These calculated values have been blurred a little, so none is exact

Within approximate HSE06, a complex of N at an O site and a H_i interstitial in monoclinic HfO2 is found to have a binding energy when E_F lies at the conduction band's bottom of -0.07 eV.
O replacing a N atom paired with the N vacancy in wurtzite AlN was studied in approximate HSE06, where its energy lowering upon pairing, O_N(+1) + v_N(+1) → O_N–v_N(+2) equals -0.07 eV.
Sn on Ga's site next to interstitial N in wurtzite GaN was studied in approximate HSE06, where its charge-neutral pair binding energy equals 1.44 eV.
Within approximate HSE06, Ga on Si's site next to interstitial Cr in silicon is found to have a charge-conserving binding energy for Ga_Si(-1) + Cr_i(+1) → Ga_Si–Cr_i(0) of 0.49 eV.
The C_Si-C_Si complex in 4H-SiC (P63mc) was studied in approximate HSE06, where its pair binding energy (C_Si(0) + C_Si(0) + h⁺ → C_Si–C_Si(+1)) equals 0.38 eV.
The nearest-neighbour configuration of a single Mg atom replacing Zr and an empty O lattice site in monoclinic ZrO2 was studied in approximate HSE06, where its position of the -1/-2 level above the VBM equals 5.03 eV.